Estimates, from a fitted model

Columns: ML-estimated band gap [eV]; ML-estimated modulus of elasticity [GPa]; ML-estimated formation enthalpy [eV/atom]
LaKSnO4, 4.46, 135, -2.68
ScAgS2, 2.07, 71, -1.43
Sn0.06Ti0.94S3, 0.97, 62, -1.20
CdGa1.7Fe0.3O4, 3.08, 158, -1.95
GaBi25S39, 1.27, 47.1, -0.33
AgSbGa2Te4, 0.79, 47.8, -0.29
Cu2In2SiSe6, 1.51, 55, -0.54
Pb0.96Sn0.04Se, 0.16, 67, -0.50
LiTmGeSe4, 1.93, 49.2, -1.21
Mg0.9Ca0.1O, 7.33, 271, -3.11
InAgTe0.16Se1.84, 1.19, 37.6, -0.45
Hf0.8Zr0.2Se2, 1.04, 56, -1.47
ErAs4HO12 [P21/c], 4.77, 86, -1.81
BP0.75Sb0.25, 1.83, 305, -0.31
NaTaAg6Te3S3, 1.23, 29.8, -0.42
ErSnCuSe3 [Cmcm], 1.16, 63, -1.04
KNa2As [Pmmn], 0.97, 30.7, -0.52
Cs2TeP2S4O19, 4.14, 41.3, -1.79
AgBr0.75Cl0.25, 2.61, 22.2, -0.54
ZnGe2O4, 3.97, 130, -1.87
SrRbBr3 [Pnma], 6.22, 20.6, -2.32
NdYO3, 5.39, 184, -3.84
MoBi2(PbO2)6, 2.81, 46.1, -1.36
TbSI, 3.37, 35.5, -2.07